Estimates, from a fitted model

For each compound: ML-estimated formation enthalpy [eV/atom]; ML-estimated melting point [kelvins]; ML-estimated room-temperature thermal conductivity [W m⁻¹ K⁻¹]
Re₃AgN₇: 0.14 1400 17.2
GdIO: -2.96 1800 2.73
Ge₇Mo₃: -0.15 1700 8.6
Rb₂TiO₃ (rubidium metatitanate): -2.65 1300 1.51
TiGa: -0.48 1700 29.7
Pt3N2: 0.31 1500 33.6
Ca₂Fe: 0.05 940 16.6
Cu0.83Fe0.17O: -0.95 1400 4.53
C8Mn: 0.18 1700 36.5
Nb₃As₂: -0.65 2200 6.7
Ta₀.₀₅Ti₀.₉₅H₁.₅: -0.45 1400 19.6
Ba3F4: -3.55 1200 17.7
Mg₃Bi₁.₉Sr₀.₁: -0.36 1100 1.23
Ta₂Si₃: -0.49 2200 17.9
LaClBr: -2.32 1100 1.38
TmBrS (space group R-3m): -2.30 1600 2.93
Dy₃CuCl₁₁: -2.17 810 0.95
SnPdSe3: -0.41 970 3.23
Cs₂TiBr₂F₄: -2.88 750 0.83
NaLi₂MoF₇: -2.94 910 2.06
HfAl₀.₇₆Zn₂.₂₄: -0.38 1400 34.1
TiNiPb: -0.33 1400 6.3
In₄C₃: 0.56 1100 9.9
Rb₂SeBr₆: -1.03 880 0.56